Estimates for ideal, clean interfaces

Crystal & Functional & Remark & Result \\
\hline
TaNi2(001)/PdSb2(100) junction & ML-predicted r2SCAN+rVV10 & - & separation work 2.84 J m-2 \\
Fd-3m LaNi2(110) on Im-3m Fe(110) & ML-predicted r2SCAN+rVV10 & - & separation work 3.37 J m-2 \\
Nb(110)/Na3As(10-10) junction & ML-predicted r2SCAN+rVV10 & this method failed a lab check: work of separation & separation work 1.16 J m-2 \\
Pm-3m TiRe(111) on Cmcm YGe3(021) & ML-predicted r2SCAN+rVV10 & - & separation work 4.11 J m-2 \\
Tm2O2S(0001)/BaF2(111) junction & ML-predicted r2SCAN+rVV10 & - & separation work 0.72 J m-2 \\
Ag2F(01-11)/Rb2Te(110) junction & ML-predicted r2SCAN+rVV10 & this method failed a lab check: work of separation & separation work 0.9 J m-2 \\
F-43m GaAs(110) on Pm-3m PbTiO3(110) & ML-predicted r2SCAN+rVV10 & - & separation work 1.4 J m-2 \\
C2/m BaBiO3(010) on P-4m2 AlInAs2(100) [zincblende (110)] & ML-predicted r2SCAN+rVV10 & - & separation work 2.18 J m-2 \\
Zr3Te(101)/MnPd(110) junction & ML-predicted r2SCAN+rVV10 & - & separation work 2.85 J m-2 \\
Zr3AlN(021)/cubic La(111) junction & ML-predicted r2SCAN+rVV10 & - & separation work 2.66 J m-2 \\
P21/c Sr2B2O5(001) on Cc Cu2SiSe3(010) & ML-predicted r2SCAN+rVV10 & - & separation work 1.14 J m-2 \\
Ti(0001) on V-ended VB2(0001) (aluminium diboride structure) & ML-predicted r2SCAN+rVV10 & this method has passed no lab check, and failed one on pairs that react & ideal work of separation (W_sep) 5.02 J m-2 \\
hexagonal CdS(0001)A/MgO2H2(0001) junction & ML-predicted r2SCAN+rVV10 & - & separation work 0.27 J m-2 \\
ZnTe(110)/Zn2SnO4(100) [spinel (110)] junction & ML-predicted r2SCAN+rVV10 & - & separation work 0.98 J m-2 \\
Hf5Te4(110)/RuSb2(010) junction & ML-predicted r2SCAN+rVV10 & this method failed a lab check: work of separation & separation work 0.93 J m-2 \\
P-3m1 SrMg2N2(10-11) on R-3m NaLuS2(10-14) & ML-predicted r2SCAN+rVV10 & - & separation work 0.66 J m-2 \\
VIr3(111)/TmIn3(111) junction & ML-predicted r2SCAN+rVV10 & - & separation work 3.46 J m-2 \\
CoSn2(110)/Ni3C(10-14) junction & ML-predicted r2SCAN+rVV10 & - & separation work 3.38 J m-2 \\
Ir(111)/ZrSi(001) junction & ML-predicted r2SCAN+rVV10 & - & separation work 4.56 J m-2 \\
P63/mcm Ti5Si3(0001) on P-6m2 ZrTe(11-20) & ML-predicted r2SCAN+rVV10 & - & separation work 2.64 J m-2 \\
Mg(0001)/V2O5(001) junction & ML-predicted r2SCAN+rVV10 & this method failed a lab check: work of separation & separation work 3.16 J m-2 \\
NbIr3(111)/HfTe2(0001) junction & ML-predicted r2SCAN+rVV10 & - & separation work 1.17 J m-2 \\
Al-terminated Ti2AlN(0001) with a Be(0001) overlayer & ML-predicted r2SCAN+rVV10 & this method has passed no lab check, and failed one on pairs that react & ideal work of separation (W_sep) 2.52 J m-2 \\
NiAl(110)/Ni2Ge(100) junction & ML-predicted r2SCAN+rVV10 & - & separation work 3 J m-2 \\
NdOCl(001)/KI(100) junction & ML-predicted r2SCAN+rVV10 & - & separation work 0.17 J m-2 \\
ZrB2(10-11)/TiRe(111) junction & ML-predicted r2SCAN+rVV10 & - & separation work 4.78 J m-2 \\
CdF2(110)/LaGaO3(100) junction & ML-predicted r2SCAN+rVV10 & - & separation work 1.66 J m-2 \\
P21/m ZrTe3(001) on I41/amd Sn(100) & ML-predicted r2SCAN+rVV10 & - & separation work 0.54 J m-2 \\
LaMg2(100)/ZrN(100) junction & ML-predicted r2SCAN+rVV10 & - & separation work 1.8 J m-2 \\
Pmn21 Ag3AsS4(010) on F-43m GaP(111)A & ML-predicted r2SCAN+rVV10 & - & separation work 0.93 J m-2 \\
NiSi(001)/PtSn(10-11) junction & ML-predicted r2SCAN+rVV10 & - & separation work 2.87 J m-2 \\
I4/mmm NbGa3(001) on Pnnm CuSe2(010) & ML-predicted r2SCAN+rVV10 & - & separation work 2.03 J m-2 \\